{"formula": "Bi3In2La3O12", "sg": "R-3m, no. 166", "xc": "ML-TASK", "predicted electronic band gap [eV]": 3.67}
{"formula": "Cd2LiNaF6", "sg": "P2_1/m, no. 11", "xc": "ML-r2SCAN+U", "m_e* [m_0]": 0.57}
{"formula": "Sr3Sn2O7(100) on top of Ge(100), coincidence cell 2", "xc": "ML-r2SCAN+rVV10 with HSE06 band edges", "VBM of the film relative to the substrate [eV]": -3.87}
{"formula": "manganese diselenide", "sg": "R3m, no. 160", "case": "migration of the selenium interstitial, path: the easiest", "xc": "ML-r2SCAN+rVV10 on a learned potential's paths", "migration barrier [eV]": 0.32}